Machine-learning estimates, not calculations

We ran ML-predicted r²SCAN+rVV10 on Cmcm NiB(110) on I41/a CaMoO4(101) (remark: this method failed a lab check: work of separation) and found that its work per unit area to separate the interface into two free surfaces is 0.9 J/m². We ran ML-predicted r²SCAN+rVV10 on rhombohedral LiCoO2(0001) deposited on cubic Ag2O(110) and found that its work per unit area to separate the interface into two free surfaces is 1.7 J/m². When Pm-3m LaCd(110) on P-6m2 InSe(0001) is calculated with ML-predicted r²SCAN+rVV10 (remark: this method failed a lab check: work of separation), the work per unit area to separate the interface into two free surfaces is 1.1 J/m². When trigonal ZrS2(0001) deposited on hexagonal WSe2(0001) is calculated with ML-predicted r²SCAN+rVV10, the work per unit area to separate the interface into two free surfaces is 0.3 J/m². When cubic Rh(111) deposited on orthorhombic Si2CN4(100) is calculated with ML-predicted r²SCAN+rVV10 (remark: this method failed a lab check: work of separation), the work per unit area to separate the interface into two free surfaces is 2 J/m². When tetragonal Ba4Sb2O(001) deposited on cubic Cs2PtCl6(111) is calculated with ML-predicted r²SCAN+rVV10, the work per unit area to separate the interface into two free surfaces is 0.5 J/m². We ran ML-predicted r²SCAN+rVV10 on cubic Bi2Ir2O7(111) deposited on tetragonal ZrO2(101) (remark: this method failed a lab check: work of separation) and found that its work per unit area to separate the interface into two free surfaces is 2.4 J/m². We ran ML-predicted r²SCAN+rVV10 on hexagonal Tc(10-10) deposited on cubic Mg3NF3(100) (remark: this method failed a lab check: work of separation) and found that its work per unit area to separate the interface into two free surfaces is 2 J/m². When Fm-3m Li2S(110) on Cc BiScO3(010) is calculated with ML-predicted r²SCAN+rVV10, the work per unit area to separate the interface into two free surfaces is 1.1 J/m². When tetragonal CoPt(001) deposited on orthorhombic SiSe2(110) is calculated with ML-predicted r²SCAN+rVV10 (remark: this method failed a lab check: work of separation), the work per unit area to separate the interface into two free surfaces is 1.3 J/m². When hexagonal Ti2GaN(0001) deposited on cubic Li2O(111) is calculated with ML-predicted r²SCAN+rVV10 (remark: this method failed a lab check: work of separation), the work per unit area to separate the interface into two free surfaces is 0.8 J/m². We ran ML-predicted r²SCAN+rVV10 on Pm-3m TmIn3(100) on Fm-3m TaC(100) and found that its work per unit area to separate the interface into two free surfaces is 2.2 J/m². We ran ML-predicted r²SCAN+rVV10 on tetragonal Pd4Se(100) deposited on monoclinic InGa3N4(010) [wurtzite (11-20)] (remark: this method failed a lab check: work of separation) and found that its work per unit area to separate the interface into two free surfaces is 2.6 J/m². When F-43m BeTe(100) on Fm-3m Ar(100) is calculated with ML-predicted r²SCAN+rVV10, the work per unit area to separate the interface into two free surfaces is 0.1 J/m². We ran ML-predicted r²SCAN+rVV10 on cubic RhSi(100) deposited on hexagonal Zr(0001) and found that its work per unit area to separate the interface into two free surfaces is 4 J/m². When cubic TbTe(100) deposited on tetragonal CuPN2(101) is calculated with ML-predicted r²SCAN+rVV10 (remark: this method failed a lab check: work of separation), the work per unit area to separate the interface into two free surfaces is 2.5 J/m².